# ML estimates for possibly hypothetical materials (not calculations)

Crystal & Space group & Theory & Result \\
\hline
La2MgIr3 & P-3m1 & ML-r2SCAN & plasmonic quality −ε1/ε2 at 633 nm 0.21 \\
As₃O₇ & C2/c, #15 & ML-r²SCAN+U and HSE06 & total infrared intensity 7763 km/mol \\